ML-r2SCAN meta-GGA gives CFeTa (Pmmn, No. 59) an elastic constant (C44) of 108.8 GPa. ML-r2SCAN meta-GGA gives Hf2ScSm (I4/mmm, No. 139) an elastic constant (C44) of 50.7 GPa.